A fitted model's guesses for real and hypothetical materials:

ML-r²SCAN+rVV10 with HSE06 band edges predicts that the Zn_As defect in Cs₄ZnAs₂ (R3̄m, #166) (at the allowed chemical potentials that minimize its formation energy) (remark: further charges may be stable) has a formation energy with Fermi level in mid gap of 1.32 eV.